Machine-learning estimates, not calculations

Calculations on a C-for-O substitution paired with an O self-interstitial in alpha-quartz silica with surrogate DFT-HSE06 (remark: shallow levels aren't counted) yield a transition level above valence band (+2/+1) of 1.81 eV.
Calculations on a N-for-O substitution paired with a W-for-Si substitution in hafnium silicate (HfSiO4) (I41/amd, No. 141) with ML-estimated DFT-HSE06 (remark: shallow levels aren't counted) yield a transition level above valence band (-1/-2) of 6.65 eV.
With estimated DFT-HSE06, we obtain for a Ba-for-Zr substitution paired with a Fe interstitial defect in monoclinic zirconia (P21/c, No. 14) (remark: shallow levels aren't counted) a transition level above valence band (+1/0) of 2.15 eV.
Calculations on a Be-for-Ga substitution paired with a W-for-Ga substitution in wurtzite gallium nitride (P63mc, No. 186) with estimated DFT-HSE06 (remark: shallow levels aren't counted) yield a transition level above valence band (+2/+1) of 1.7 eV.
Calculations on Pd on a lattice site paired with S on a lattice site in diamond cubic silicon (Fd-3m, No. 227) with ML-predicted DFT-HSE06 (remark: shallow levels aren't counted) yield a transition level above valence band (+1/0) of 0.67 eV.
Calculations on a Ba-for-Zn substitution paired with a F interstitial defect in wurtzite zinc oxide with ML-DFT-HSE06 (remark: shallow levels aren't counted) yield a transition level above valence band (+1/0) of 0.14 eV.
Calculations on As on a lattice site paired with a vanadium interstitial defect in diamond-cubic germanium (Fd-3m, No. 227) with ML-predicted DFT-HSE06 (remark: shallow levels aren't counted) yield a transition level above valence band (+2/+1) of 0.3 eV.
With ML-estimated DFT-HSE06, we obtain for a C-for-W substitution paired with a W-site vacancy in 2H-tungsten diselenide (P63/mmc, No. 194) (remark: shallow levels aren't counted) a transition level above valence band (-2/-3) of 1.43 eV.
With ML-DFT-HSE06, we obtain for Hf on Ga's site next to interstitial Fe in β-Ga2O3 (C2/m) (remark: shallow levels aren't counted) a transition level above valence band (+2/+1) of 3.23 eV.
Calculations on a Si-for-B substitution paired with a Be interstitial defect in boron nitride (BN) (F-43m, No. 216) with estimated DFT-HSE06 (remark: shallow levels aren't counted) yield a transition level above valence band (0/-1) of 5.33 eV.
With surrogate DFT-HSE06, we obtain for a Br-for-O substitution paired with a P-for-La substitution in hexagonal lanthanum oxide (P-3m1, No. 164) (remark: shallow levels aren't counted) a transition level above valence band (-1/-3) of 4.55 eV.
Calculations on Pd on a lattice site paired with Si on a lattice site in carbon (C) (Fd-3m, No. 227) with ML-estimated DFT-HSE06 (remark: shallow levels aren't counted) yield a transition level above valence band (+1/0) of 1.44 eV.
Calculations on a Sb-for-Si substitution paired with a vanadium-for-Si substitution in 4H-silicon carbide with estimated DFT-HSE06 (remark: shallow levels aren't counted) yield a transition level above valence band (+1/0) of 1.56 eV.
With estimated DFT-HSE06, we obtain for a Li-for-W substitution paired with a F interstitial defect in 2H-tungsten disulfide (remark: shallow levels aren't counted) a transition level above valence band (0/-1) of 0.17 eV.
Calculations on a C interstitial defect paired with a Fe interstitial defect in cubic scandium oxide (Ia-3, No. 206) with ML-predicted DFT-HSE06 (remark: shallow levels aren't counted) yield a transition level above valence band (+6/+5) of 1.82 eV.
With ML-DFT-HSE06, we obtain for a Sb-for-Ca substitution paired with a C interstitial defect in alpha-calcium fluoride (remark: shallow levels aren't counted) a transition level above valence band (+1/0) of 5.22 eV.
With ML-DFT-HSE06, we obtain for a Ba-for-B substitution paired with a Se-for-As substitution in c-boron arsenide (remark: shallow levels aren't counted) a transition level above valence band (+1/0) of 0.56 eV.
With surrogate DFT-HSE06, we obtain for a Sr-for-Ge substitution paired with a Si-site vacancy in zincblende Si0.5Ge0.5 (an ordered alloy) (remark: shallow levels aren't counted) a transition level above valence band (-1/-2) of 0.88 eV.
With ML-DFT-HSE06, we obtain for a S-for-O substitution paired with a Ti-for-Al substitution in sapphire (alumina) (remark: shallow levels aren't counted) a transition level above valence band (0/-1) of 6.16 eV.
With ML-estimated DFT-HSE06, we obtain for an As-for-N substitution paired with a Zr-for-Al substitution in w-aluminum nitride (remark: shallow levels aren't counted) a transition level above valence band (+4/+3) of 0.14 eV.
Calculations on an As-for-Hf substitution paired with an Y-for-Hf substitution in m-hafnium oxide with ML-estimated DFT-HSE06 (remark: shallow levels aren't counted) yield a transition level above valence band (0/-2) of 3.52 eV.
Calculations on a Mg-for-In substitution paired with a P self-interstitial in zincblende indium phosphide with estimated DFT-HSE06 (remark: shallow levels aren't counted) yield a transition level above valence band (+2/0) of 0.61 eV.
Calculations on a Hf-for-Be substitution paired with a Ni-for-Be substitution in wurtzite beryllium oxide with surrogate DFT-HSE06 (remark: shallow levels aren't counted) yield a transition level above valence band (+2/+1) of 4.44 eV.
Calculations on a Mg-for-Zr substitution paired with antisite O on the Zr sublattice in ordered Hf0.5Zr0.5O2 (Pc, No. 7) (an ordered alloy) with ML-DFT-HSE06 (remark: shallow levels aren't counted) yield a transition level above valence band (-5/-6) of 4.48 eV.
With estimated DFT-HSE06, we obtain for a Sr-for-Zn substitution paired with a Cr interstitial defect in zincblende zinc selenide (F-43m, No. 216) (remark: shallow levels aren't counted) a transition level above valence band (+2/+1) of 0.6 eV.
Calculations on an Ag-for-Cu substitution paired with a F-for-O substitution in cuprite (cuprous oxide) with ML-DFT-HSE06 (remark: shallow levels aren't counted) yield a transition level above valence band (+1/0) of 0.8 eV.
Calculations on a Na-for-In substitution paired with a Sn-for-In substitution in IGZO (InGaZnO4) (P2/m, No. 10) (an ordered alloy) with ML-predicted DFT-HSE06 (remark: shallow levels aren't counted) yield a transition level above valence band (0/-1) of 0.62 eV.